Machine-learning estimates, not calculations

wurtzite AlN, extra Cl atom between lattice sites in the first coordination shell of Mn substituting for Al | ML-estimated HSE06 | binding energy of the -1 complex 0.93 eV
zinc-blende GaAs (F-43m), single Te atom replacing As and Ti occupying one Ga site on neighbouring sites | estimated HSE06 | binding energy (positive if they attract) (Te_As(+1) + Ti_Ga(+1) → Te_As–Ti_Ga(+2)) -0.31 eV
α-Al2O3, Be substituting for Al paired with the Al vacancy | ML-predicted HSE06 | defect-pair binding energy for Be_Al(-1) + v_Al(0) → Be_Al–v_Al(-1) 0.74 eV
3C-SiC, nearest-neighbor pair of interstitial Cl and Be at a Si site | ML-HSE06 | binding energy (positive if they attract) (Be_Si(-2) + Cl_i(+1) → Be_Si–Cl_i(-1)) 2.67 eV
bulk 2H-MoS2, O on S's site next to Sn on Mo's site | ML-HSE06 | E_B (neutral) 0.25 eV
alpha-GaN, complex of beryllium in place of one gallium atom and an oxygen atom at an interstitial site | ML-predicted HSE06 | pair binding energy (Be_Ga(0) + O_i(0) → Be_Ga–O_i(0)) 1.43 eV
hexagonal La2O3, Ti on La's site next to interstitial Cu | ML-HSE06 | fixed-charge binding energy (q = +1) 0.61 eV
monoclinic ZrO2, W_Zr substitutional defect as a nearest neighbour of Sb occupying one Zr site | surrogate HSE06 | binding energy of the neutral pair 0.63 eV
α-quartz SiO2, Lu on Si's site next to Sn on Si's site | ML-estimated HSE06 | complex binding energy for total charge -2 -1 eV
germanium, In at a site normally held by Ge and the Zn-on-Ge substitution on neighbouring sites | ML-predicted HSE06 | complex binding energy, In_Ge(-1) + Zn_Ge(-2) + h⁺ → In_Ge–Zn_Ge(-2) -0.27 eV
bixbyite In2O3, missing O atom beside Sr in place of one In atom | estimated HSE06 | binding energy of the +1 complex 1.09 eV
zinc-blende SiGe (F-43m), vanadium (V, which isn't a vacancy) on Si's site next to interstitial Li, an ordered alloy | surrogate HSE06 | binding energy E_b (positive means attraction) for neutral defects 1.09 eV